Sc5SbS5 [C2/m]
functional: ML-r2SCAN
Drude plasma frequency: 3.3 eV

orthorhombic Bi4Ag4Sr3 [Immm, #71]
functional: ML-r²SCAN+rVV10
Drude plasma frequency: 2.5 eV